Learned estimates of DFT results for known or invented materials (not calculations)

Q: What does ML-r2SCAN give for Be3 C2 Ca3 F7 O12 P3 (space group P2₁/c)?
A: The effective mass of electrons is 4.9 mₑ.